Calculated results with some random noise added

3C-SiC, Ge in interstitial configuration in charge state 0 by approximate HSE06 → hopping barrier for long-range diffusion (in all three dimensions) 2.19 eV